ML-r²SCAN+rVV10 predicts that hafnium indium rhodium carbide (Hf3InRh9C5) (Pm-3m) has an incompressibility of 261 GPa. ML-r²SCAN+U gives rubidium iron chromium oxide (Rb4FeCrO8) (Cm) an incompressibility of 28.7 GPa.